Neural-network predictions for real and hypothetical materials

Ca<sub>5</sub>TeS<sub>4</sub> (space group C2/m), N at the Te position (N<sub>Te</sub>), in the growth that favours it most; ML-r²SCAN with HSE06 band edges (remark: further charges may be stable); defect formation energy at mid-gap: 1.29 eV
LiCaBi intermetallic (space group Pnma), at 300 K; ML-r²SCAN+rVV10; κ<sub>L</sub> (isotopically pure): 3.4 W m⁻¹ K⁻¹
CaAl (space group P21/m), (101) surface; ML-DFT-r2SCAN; work function: 2.78 eV
LiBa<sub>3</sub>SbO<sub>6</sub> (space group R-3c); ML-DFT-r2SCAN (remark: without LO-TO splitting); maximum zone-center phonon frequency (no LO-TO splitting): 632 cm^-1
Pt(001)/Ta-ended CuAl2-type Ta<sub>2</sub>B(001) interface; ML-r²SCAN+rVV10 (remark: this method failed a lab check); reversible work per unit area to separate the interface into two free surfaces: 6.30 J m⁻²
Gd<sub>4</sub>N<sub>2</sub>SeS<sub>2</sub> (space group C2/m); ML-DFT-r2SCAN; predicted bandgap energy: 1.53 eV
GaAs/InGaAs (50% In) heterojunction, (110) orientation, at the in-plane lattice constant of InP; ML-HSE06 + spin-orbit coupling (remark: this method failed a lab check); conduction band discontinuity ΔE<sub>c</sub> (positive if higher in In<sub>0.5</sub>Ga<sub>0.5</sub>As): -0.02 eV
bcc Cr(110)/triclinic In<sub>4</sub>Sn<sub>3</sub>O<sub>12</sub>(001) stack; ML-r²SCAN+rVV10 with HSE06 band edges (remark: this method failed a lab check); n-SBH: -0.61 eV
Ba<sub>0.5</sub>Pb<sub>0.5</sub>HfO<sub>3</sub>/BaSnO<sub>3</sub> heterojunction, (001) orientation, at the in-plane lattice constant of Ba<sub>0.5</sub>Sr<sub>0.5</sub>Sn<sub>0.25</sub>Ge<sub>0.75</sub>O<sub>3</sub>; an ML model of a dielectric-dependent hybrid + spin-orbit coupling (remark: this method failed a lab check); valence band discontinuity ΔE<sub>v</sub> (positive if higher in Ba<sub>0.5</sub>Pb<sub>0.5</sub>HfO<sub>3</sub>): 1.29 eV
amorphous Se<sub>58</sub>Te<sub>24</sub>Ge<sub>18</sub>; ML-r²SCAN+rVV10 (remark: a learned potential made the glass); modulus of elasticity: 15.1 GPa
monoclinic TaAs<sub>2</sub>(100)/rock-salt CdO(100) stack; ML-r²SCAN+rVV10 with HSE06 band edges (remark: this method failed a lab check); n-SBH: -1.02 eV
iron manganese iridium oxide (Fe<sub>2</sub>MnIrO<sub>8</sub>) (space group P-3); ML-r²SCAN+U; B<sub>0</sub>: 114 GPa
amorphous Ba0.7Nb0.3O1.15 on Ga2AsSb; ML-r²SCAN with hybrid band edges (remark: a learned potential made the glass; this method failed a lab check); conduction band offset (Ba<sub>0.7</sub>Nb<sub>0.3</sub>O<sub>1.15</sub> relative to Ga<sub>2</sub>AsSb): 1.90 eV
SiGe(001)/ScPd<sub>2</sub>Ga interface; ML-DFT-r2SCAN; interfacial energy γ: 0.46 J m⁻²
zinc indium sulfide (Zn<sub>2</sub>In<sub>2</sub>S<sub>5</sub>) (space group R3m); ML-r²SCAN+rVV10; κ<sub>L</sub> (avg., isotopically pure, 300 K, r2SCAN-BTE): 3.7 W m⁻¹ K⁻¹
magnesium pyrophosphate (space group P-1), (Mg_P + P_Mg) defect complex, charge: 0; ML-DFT-r2SCAN; formation energy of a close antisite pair: 4.38 eV